Read every value below as a machine-learned estimate of what the stated method would give, not as a calculation or measurement. Some random noise has been added.

For the Na_i defect in the first coordination shell of a vacant Si site in Si (Fd-3m), the ML-predicted HSE06 neutral-pair binding energy (positive when the pair is more stable than its separate neutral parts) is about 1.6 eV.
Checked the ML-predicted HSE06 binding energy (neutral pair relative to its separate neutral parts, positive if bound) for one Zr atom in place of a host Y atom next to one Nb atom in an interstitial position in Y2O3 (Ia-3) and got 0.9 eV.
In this work, the work of separation (relaxed, with the impurity staying on whichever surface gives the lower energy) for Ag(001) on SnO2(101) (rutile structure) with F at 0.40 monolayer coverage where the two meet (remark: not checked against measurements) at the ML-predicted r2SCAN level is 1.4 J/m2.
Density functional theory with ML-predicted HSE06 puts the trapping energy (energy released when the neutral cluster binds one more neutral interstitial) for Si containing the Nb interstitial attached to the vacancy-centred Ga4V cluster at 1.99 eV.
We report the ML-predicted r2SCAN segregation energy (dopant energy at the best interface site minus that inside the semiconductor) for F at an interstitial site at the Si(001) face beneath a layer of Hf (hcp) (remark: an idealized interface) as -1.4 eV.
ML-predicted HSE06 predicts the defect-pair binding energy (all species neutral, positive for attraction) for the nearest-neighbour configuration of the Al interstitial and the Cu_Ge substitutional defect in SiGe, ordered as zinc blende (the real alloy is random) to be 3.0 eV.
When one Pt atom adsorbed on the sheet paired with Ba substituting for Mo at nearest-neighbour distance in monolayer MoSe2 is treated with ML-predicted HSE06, the association energy (energy released on pairing, with all species neutral) is 2.81 eV.
In the case of the interface between Ba(110) and tungsten carbide-type MoC(10-10) containing B at 2.00 monolayer coverage (remark: not checked against measurements), the relaxed work of separation from ML-predicted r2SCAN is about 2.33 J/m2.
The table lists the ML-predicted HSE06 neutral binding energy (referenced to the two isolated neutral defects, positive if pairing is favoured) for a single W interstitial with Be substituting for Si as its nearest neighbour in 4H-SiC as 4.6 eV.
Method: ML-predicted r2SCAN; property: interface segregation energy (lowest-energy interface site minus semiconductor bulk site); structure: an extra F atom between lattice sites at the interface of SiGe(001) with an overlayer of Nb (remark: an idealized interface); value: -1.12 eV.
Based on ML-predicted HSE06, the neutral-pair binding energy for bulk hexagonal BN in which the V_N defect has captured the Li interstitial is estimated at 3.3 eV.
